These calculated values have been blurred a little, so none is exact.

With exchange and correlation described by approximate r2SCAN, the activation energy of diffusion for diffusion of the Au_Pt-V_Pt complex in cubic Pt (platinum) (Fm-3m, #225, fcc) is 2.06 eV.
For diffusion of the Pd_Rh-V_Rh complex in cubic Rh (rhodium) (Fm-3m, #225, fcc), approximate r2SCAN gives the activation energy of diffusion as 3.64 eV.
The approximate r2SCAN data give the activation energy of diffusion for diffusion of the Ta_Nb-V_Nb complex in cubic Nb (niobium) (Im-3m, #229, bcc) as 3.4 eV.
Within approximate r2SCAN, the activation energy of diffusion for Ta migration by the vacancy mechanism in Al (Fm-3m, fcc, on Al's site, paired with a vacancy of Al) comes to 3.20 eV.
The activation energy of diffusion that approximate r2SCAN assigns to diffusion of the In_Rh-V_Rh complex in cubic Rh (rhodium) (Fm-3m, #225, fcc) is about 3.8 eV.
With exchange and correlation described by approximate r2SCAN, the activation energy of diffusion for diffusion of the Ta_Ti-V_Ti complex in hexagonal Ti (titanium) (P6₃/mmc, #194, hcp) is about 2.36 eV.
Method: approximate r2SCAN; property: activation energy of diffusion; structure: diffusion of the Ru_Ag-V_Ag complex in cubic Ag (silver) (Fm-3m, #225, fcc); value: about 1.7 eV.
According to approximate r2SCAN, the activation energy of diffusion for diffusion of the Re_Cu-V_Cu complex in cubic Cu (copper) (Fm-3m, #225, fcc) (remark: The lowest form has the vacancy as far from the guest as the definition allows, so they may repel, and be kept together only by the definition) equals 2.33 eV.
The approximate r2SCAN activation energy of diffusion for diffusion of the Ti_W-V_W complex in cubic W (tungsten) (Im-3m, #229, bcc) is about 5.41 eV.
In the case of diffusion of the Si_Mo-V_Mo complex in cubic Mo (molybdenum) (Im-3m, #229, bcc), the activation energy of diffusion from approximate r2SCAN is about 4.2 eV.
The predicted activation energy of diffusion for Mg migration by the vacancy mechanism in Ru (P63/mmc, hcp, on Ru's site, paired with a vacancy of Ru), using approximate r2SCAN, is about 4.69 eV.
Approximate r2SCAN activation energy of diffusion for diffusion of the Sn_Co-V_Co complex in hexagonal Co (cobalt) (P6₃/mmc, #194, hcp): about 2.2 eV.
The entry for Ti migration by the vacancy mechanism in Ir (Fm-3m, fcc, on Ir's site, paired with a vacancy of Ir) records the approximate r2SCAN activation energy of diffusion as about 4.4 eV.
The activation energy of diffusion for diffusion of the Pd_Cu-V_Cu complex in cubic Cu (copper) (Fm-3m, #225, fcc), according to approximate r2SCAN, is 2.9 eV.
For the activation energy of diffusion for In migration by the vacancy mechanism in Rh (Fm-3m, fcc, on Rh's site, paired with a vacancy of Rh), the approximate r2SCAN value is about 3.65 eV.
The approximate r2SCAN activation energy of diffusion for diffusion of the Al_Ti-V_Ti complex in hexagonal Ti (titanium) (P6₃/mmc, #194, hcp) is 2.84 eV.
For diffusion of the Co_Rh-V_Rh complex in cubic Rh (rhodium) (Fm-3m, #225, fcc), we find the approximate r2SCAN activation energy of diffusion to be about 3.63 eV.
Approximate r2SCAN puts the activation energy of diffusion for Al migration by the vacancy mechanism in Ni (Fm-3m, fcc, on Ni's site, paired with a vacancy of Ni) at 2.8 eV.
